According to ML-PBEsol + spin-orbit coupling, RbNi<sub>2</sub>P<sub>4</sub> (space group I4/mmm) has a resistivity at 300 K of 37 μΩ cm. According to ML-HSE06, Tl<sub>3</sub>Ca<sub>2</sub>NpTe<sub>6</sub> (space group C2/m) has an estimated band gap of 0.0 eV. At the ML-r²SCAN level, VCu<sub>2</sub>Zn (space group Pmma) shows an estimated band gap of 0.0 eV. At the ML-r2SCAN+rVV10 with HSE06 band edges level, Sn on Se's site in Rb4Th2(N2Se6)3 (space group P-1) (in the growth that favours it most) (remark: further charges may be stable) shows a formation energy with Fermi level in mid gap of 2.5 eV. According to ML-r²SCAN, a Ho<sub>2</sub>Ir<sub>3</sub>Si<sub>5</sub>(211) slab (space group Ibam) has a surface energy of 1.7 J/m². According to ML-HSE06, Ba<sub>3</sub>Sn<sub>2</sub>ZrO<sub>9</sub> (space group P6<sub>3</sub>/mmc) has an estimated band gap of 4.9 eV. According to ML-r²SCAN, ScZnCuSiSe<sub>5</sub> (space group Cmcm) has a hole mass of 0.9 m_e. According to ML-r2SCAN with HSE06 band edges, Rh<sub>2</sub>P deposited on ZnO(0001) (remark: this method failed a lab check) has an electron barrier of -0.3 eV. At the ML-r²SCAN level, Y4TlInSn6 (space group Cmmm) shows a bulk modulus of 62 GPa. At the ML-r²SCAN level, a Ti<sub>4</sub>BW<sub>2</sub>(130) slab (space group Cmcm) shows a work function of 4.2 eV. At the ML-r²SCAN level, a Rb<sub>2</sub>UWSb<sub>2</sub>O<sub>12</sub>(101) slab (space group P2) shows a surface energy of 0.6 J/m². At the ML-r2SCAN with HSE06 band edges level, N<sub>O</sub> in ordered In<sub>1.5</sub>Ga<sub>0.5</sub>O<sub>3</sub> (space group Ia-3) (remark: further charges may be stable) shows a transition level above valence band (0/-1) of 1.9 eV. According to ML-r2SCAN+rVV10, a-HfZnSiO<sub>x</sub> (Hf:Zn:Si = 50:43:7) (remark: a learned potential made the glass) has a Young's modulus of 119 GPa. According to ML-r²SCAN, a LaSmO<sub>2</sub>(10-14) slab (space group R-3m) has a work function of 2.4 eV. At the ML-r²SCAN level, Pt<sub>3</sub>Si deposited on diamond(110) shows an interface energy of 4.0 J/m². At the ML-HSE06 + spin-orbit coupling level, the In<sub>0.4375</sub>Ga<sub>0.5625</sub>As/In<sub>0.8125</sub>Al<sub>0.1875</sub>As heterojunction on InAs(001) (remark: this method failed a lab check) shows a hole barrier from the first layer into the second of 0.2 eV. At the ML-optB86b-vdW level, Mn<sub>3</sub>S<sub>4</sub> (space group R-3m) shows a formation energy of -0.6 eV per atom. At the ML-r²SCAN level, Ba<sub>2</sub>Ru<sub>2</sub>Ge<sub>2</sub>Zr (space group C2/m) shows a plasma frequency of 2.5 eV. According to ML-r2SCAN+rVV10, a NaSb<sub>3</sub>S<sub>4</sub>(11-20) slab (space group P6<sub>3</sub>mc) has a surface energy of 0.4 J/m². According to ML-r²SCAN, Fe3NiP4 (space group P31) has a plasma frequency of 1.5 eV. According to ML-r²SCAN, Zr2CoW (space group Im-3m) has a mean linear thermal expansion at 300 K of 7 ppm/K. At the ML-r2SCAN+rVV10 level, ZrSe<sub>2</sub>(0001) [P-3m1] covered by InP(110) [F-43m] (remark: this method failed a lab check) shows a work of separation of 0.2 J/m². At the ML-HSE06+D3 level, MnP<sub>4</sub>O<sub>12</sub> (space group Pbcn) shows an estimated band gap of 3.2 eV. At the ML-r²SCAN level, OsRe on an a-Al<sub>2</sub>O<sub>3</sub> substrate (remark: a learned potential made the glass; this method failed a lab check) shows an effective work function of 4.5 eV.